Estimated by a model fitted to DFT

estimated hybrid DFT (HSE06) gives the Se–Fe complex (Se_O–Fe_Sc) in cubic scandium oxide (remark: shallow levels aren't counted) an Ec − ε(+3/+2) of 4.97 eV.
ML-predicted hybrid DFT (HSE06) gives the P–Al complex (P_Zn–Al_Zn) in B4 zinc oxide (remark: shallow levels aren't counted) an Ec − ε(+4/+2) of 1.19 eV.
ML-predicted hybrid DFT (HSE06) gives the Ca–C complex (Ca_In–C_O) in bixbyite indium oxide (remark: shallow levels aren't counted) an Ec − ε(+3/+1) of 0.02 eV.
ML-hybrid DFT (HSE06) gives the N–C complex (N_O–C_Y) in cubic yttrium oxide in Ia-3 (remark: shallow levels aren't counted) an Ec − ε(+3/+2) of 3.69 eV.
ML-estimated hybrid DFT (HSE06) gives P on O's site next to Si on Sr's site in tetragonal SrTiO3 in I4/mcm (remark: shallow levels aren't counted) an Ec − ε(+1/0) of 0.11 eV.
ML-hybrid DFT (HSE06) predicts that the S–Al complex (S_i–Al_Mo) in 2H-molybdenum disulfide (remark: shallow levels aren't counted) has an Ec − ε(0/−1) of 1.06 eV.
ML-hybrid DFT (HSE06) gives Sn on Si's site next to interstitial F in zinc-blende SiGe in F-43m (an ordered alloy) (remark: shallow levels aren't counted) an Ec − ε(+1/−1) of 0.76 eV.
ML-predicted hybrid DFT (HSE06) predicts that vanadium in an interstitial position paired with a substitutional Se atom in diamond cubic silicon (remark: shallow levels aren't counted) has an Ec − ε(+2/+1) of 1.02 eV.
estimated hybrid DFT (HSE06) gives the Cu–vacancy complex (Cu_i–V_O) in sinoite (disilicon dinitride oxide) (remark: shallow levels aren't counted) an Ec − ε(+2/+1) of 6.11 eV.
surrogate hybrid DFT (HSE06) gives the Cr–Ga complex (Cr_i–Ga_Al) in wurtzite aluminum nitride (remark: shallow levels aren't counted) an Ec − ε(+2/+1) of 3.68 eV.
ML-estimated hybrid DFT (HSE06) gives interstitial Cr next to interstitial Li in wurtzite GaN in P63mc (remark: shallow levels aren't counted) an Ec − ε(+4/+3) of 3.04 eV.
ML-predicted hybrid DFT (HSE06) predicts that Au on Si's site next to vanadium (V, which isn't a vacancy) on Si's site in 4H-SiC in P63mc (remark: shallow levels aren't counted) has an Ec − ε(−2/−3) of 0.38 eV.